compound, symmetry, system, theory, remark, result
Mo₂SiO₅, R3̄c, O interstitial, ML-HSE06, further charges may be stable, (+1/0) donor level above the valence band 0.6 eV
NiMgF₄, C2/c, -, ML-r²SCAN+U, -, conduction-band effective mass 19 m0
RbSr₂InGe₂Se₈, R3c, -, ML-r²SCAN+rVV10, -, valence-band hole effective mass 1.8 m0
BiSn4PTe4, I4, "P vacancy, in the growth that favours it most", ML-r²SCAN+rVV10 with HSE06 band edges, further charges may be stable, defect formation energy E^f for a mid-gap Fermi level 0.6 eV